crystal	method	remark	work of separation [J m-2]
bilayer VSTe3	ML-r2SCAN+rVV10	this method failed a lab check	0.332
BL Re3Se4Cl	ML-r2SCAN+rVV10	this method failed a lab check	0.339
BL MgAsSe3	ML-r2SCAN+rVV10	this method failed a lab check	0.242
BL TlSiTe3	ML-r2SCAN+rVV10	this method failed a lab check	0.307
BL Ta2Te3	ML-r2SCAN+rVV10	this method failed a lab check	0.352
BL CaBr2O4	ML-r2SCAN+rVV10	this method failed a lab check	0.364
BL CuS	ML-r2SCAN+rVV10	this method failed a lab check	0.382
BL TaPdSe5	ML-r2SCAN+rVV10	this method failed a lab check	0.360
BL CaPSe3	ML-r2SCAN+rVV10	this method failed a lab check	0.215
bilayer Mg(OH)2	ML-r2SCAN+rVV10	this method failed a lab check	0.553
BL ZnC4H2O4(H2O)2	ML-r2SCAN+rVV10	this method failed a lab check	0.621
BL AlCuP2Se6	ML-r2SCAN+rVV10	this method failed a lab check	0.268